In place of calculations or measurements, all entries below give a machine-learned model's estimate of what the named method would yield. Some random noise has been added.

Estimated HSE06 hybrid DFT binding energy (positive if they attract) (between neutral defects) for N on O's site next to interstitial B in tetragonal SrTiO3 (I4/mcm): 3.3 eV.
We report the estimated r²SCAN+rVV10 work of separation (relaxed separated slabs minus the joined interface, per unit area, with the impurity on its preferred side) for Re (0001) bonded to monoclinic tungsten trioxide-type WO3 (010) with N at 3/4 monolayer coverage in between (remark: this method failed a lab check: a work of adhesion's change between two substrates) as 0.27 J m⁻².
Method: estimated r2SCAN meta-GGA; property: energy of segregation (dopant at the optimal interface site minus dopant in the semiconductor); structure: Zn at a site normally held by Ge at the interface of Ge (110) with an overlayer of Fe (remark: an idealized interface); value: -0.6 eV.
Question: For the alpha-FeSi2 (tetragonal)/Ge (001) interface with Zn at an interstitial site (remark: an idealized interface), what is the segregation energy per dopant atom in estimated r2SCAN meta-GGA? Answer: about -2.6 eV.
Question: For diamond-cubic germanium containing the Hf interstitial attached to a vacant site bordered by one Sb in substitutional positions, what is the sequential binding energy (energy with which the preformed neutral cluster holds one further neutral interstitial) in estimated HSE06 hybrid DFT? Answer: about 2.76 eV.
The estimated HSE06 hybrid DFT binding energy (positive if they attract) (between neutral defects) for Pd(Si)–La(Si) in zinc-blende Si0.5Ge0.5 (F-43m, ordered alloy) is 1.44 eV.
Entry for interstitial Li next to interstitial Na in rhombohedral LaAlO3 (R-3c): estimated HSE06 hybrid DFT E_bind (energy released on pairing) for neutral defects = 1.03 eV.
The estimated r²SCAN+rVV10 number for the relaxed adhesion energy (work per area to split the interface, minimized over which surface keeps the impurity) of Na (110) on N-terminated TaN (0001) (tungsten carbide type) with Al impurities at 1.2e15 cm⁻² between them (remark: this method has passed no lab check, and failed one on pairs that react) is 1.36 J m⁻².
Within estimated HSE06 hybrid DFT, the binding energy (positive if they attract) (between neutral defects) for Zr on Ge's site next to interstitial Zr in zinc-blende SiGe (F-43m, an ordered alloy) comes to about 1.68 eV.
